ML-DFT (r2SCAN) predicts that the (101) surface plane of tetragonal AlB6Nd2 (#139) has a specific surface energy of 1.8 J/m².
ML-DFT (r2SCAN) predicts that a dilute Si solute in Hf (P6/mmm) has a dissolution energy from the elemental solute of -0.6 eV.
ML-hybrid DFT (HSE06) predicts that Sm2Hg2W3O12(SeO4) (P1) (remark: 4f levels left out) has an estimated energy gap of 4.2 eV.
an ML model of a dielectric-dependent hybrid with spin–orbit coupling gives SrSnO3/KTa0.75Nb0.25O3 on GdScO3(001) (remark: this method failed a lab check) a conduction band discontinuity ΔEc (positive if higher in KTa0.75Nb0.25O3) of -0.6 eV.
ML-r2SCAN+rVV10 gives Cs2MgGeTe5W2S3 (Cm) a shear modulus G of 10 GPa.
ML-DFT (r2SCAN) predicts that the (10-11) surface of Cu3(O2)4 (R-3) has an adsorption energy of NH3 calculated with the r²SCAN functional of -1.1 eV.
ML-hybrid DFT (HSE06) predicts that monoclinic CaF7FeMn (#14) has an estimated energy gap of 3.0 eV.
ML-DFT (r2SCAN) gives hexagonal Ac2FrSbTe2 (#194) a bulk elastic modulus of 31 GPa.
ML-hybrid DFT (HSE06) gives tetragonal CdSe4SiZn (#82) a high-frequency relative permittivity of 6.0.
ML-HSE06+D3 gives orthorhombic In2Se4Sn (#62) a high-frequency relative permittivity of 11.
ML-r2SCAN+rVV10 predicts that a cubic SnTe(111)/rhombohedral CrI3(0001) junction (remark: this method failed a lab check) has a separation work of 0.3 J/m².
ML-r2SCAN+U gives monoclinic Nb3O9Sn (#9) a shear modulus G of 64 GPa.
ML-r2SCAN+rVV10 predicts that monoclinic Cl6SrZr (#15) has a conduction-band effective mass of 4 m_0.
ML-DFT (r2SCAN) gives hexagonal CrN3Ti2 (#194) a ΔHf of -1.5 eV per atom.
ML-r2SCAN+rVV10 predicts that an orthorhombic AuSn4(001)/orthorhombic V2B3(010) junction (remark: this method failed a lab check) has a separation work of 3.1 J/m².
ML-r2SCAN+D4 predicts that the (10-10) surface of Pt3S5Se (P31m) has a specific surface energy of 1.3 J/m².